ML-DFT-r2SCAN predicts that Ni2Sn3 (P4/m) has an imaginary dielectric function ε2 (interband only) at 3 eV of 16.5.
ML-DFT-r2SCAN gives MgSiO3 (R3c) an inverse volume compressibility of 231 GPa.
ML-r2SCAN and HSE06 gives GdLa7O12 (I212121, No. 24) an integrated molar absorption coefficient of the strongest IR band of 2835 km/mol.
ML-DFT-HSE06 predicts that the (10-10) surface of ZnNiCaF6 (P-31c) (from the bulk band edges) has an EA of 1.99 eV.
ML-HSE06+D3 predicts that BeCd7Te8 (F-43m, No. 216) has a predicted E_gap with SO coupling of 1.47 eV.
ML-DFT-r2SCAN predicts that Na2Al6GaAsO14 (P21/m, No. 11) has a cohesive energy per atom of 5.64 eV/atom.
ML-HSE06+SOC predicts that the Zn0.875Cd0.0625Mg0.0625S–GaAs heterointerface, coherently strained to (001)-oriented GaP has a predicted band gap Eg of the first layer of 3.25 eV.
ML-r2SCAN+U predicts that Sr5Mn6Cr2P6O32 (R3, No. 146) has a single-crystal elastic constant C33 of 151 GPa.
ML-DFT-r2SCAN gives LaGa7O12 (I212121, No. 24) (at 300 kelvin) a phonon frequency at which cumulative κ_lat reaches 90% of the total of 174 cm⁻¹.
ML-DFT-r2SCAN gives K2Li2PtO4 (C2/m, No. 12) a conduction-band effective mass along c of 2.43 m₀.
ML-r2SCAN+U shifted to the HSE06 gap predicts that La5Mn3Si2O20 (P2/c) has a n(589 nm) of 2.16.
ML-DFT-r2SCAN gives ZnV4S8 (F-43m, No. 216) a bulk modulus divided by modulus of rigidity of 1.70.
ML-DFT-r2SCAN predicts that a neutral palladium monovacancy in CoPdSi (P4/nmm, No. 129) (at the Pd-rich extreme) has a total magnetic moment change ΔM of 0.01 Bohr magnetons.
ML-DFT-r2SCAN predicts that a neutral C vacancy in W3Al2C (P4132) (C-rich) has a total magnetic moment change ΔM of 0.00 Bohr magnetons.
ML-DFT-r2SCAN predicts that SmMg3BeAl6PO13 (R-3m) has an integrated molar absorption coefficient of the strongest IR band of 4117 km/mol.
ML-r2SCAN+rVV10 predicts that HgMg2Se2Te (P1, No. 1) has a predicted dE_g^dir/d ln V of -2.85 eV.
ML-DFT-r2SCAN gives Hf6Mg5Mn4InPt6 (P4mm) a binding energy per atom relative to free atoms (SOC included) of 4.77 eV/atom.
ML-r2SCAN shifted to the HSE06 gap predicts that FeTeAsO6 (P312, No. 149) has an optical birefringence (λ → ∞) of 0.129.
ML-r2SCAN+rVV10 predicts that LaLuS3 (Pnma, No. 62) (at 300 kelvin) has a phonon thermal conductivity for a grain size of 100 nm of 1.55 W m⁻¹ K⁻¹.
ML-r2SCAN+rVV10 predicts that Cu2ZnTiS4 (I-42m, No. 121) has a zero-point energy of 39.8 meV atom⁻¹.
ML-r2SCAN+U gives MgMnF6 (P-31c, No. 163) (at 300 kelvin) an off-diagonal contribution to lattice thermal conductivity in percent of 5.6.
ML-DFT-HSE06 gives Ca3GeO5 (R3m) an electronic contribution to the polarizability of 12.3 Å³ per formula unit.
ML-r2SCAN+rVV10 gives Ba4SnAs4 (P42/nmc, No. 137) (at 300 kelvin) a lattice thermal conductivity κl in the c direction of 1.17 W m⁻¹ K⁻¹.
ML-r2SCAN+rVV10 gives Ba2ScAlS5 (Cmc21, No. 36) a bulk modulus divided by modulus of rigidity of 1.89.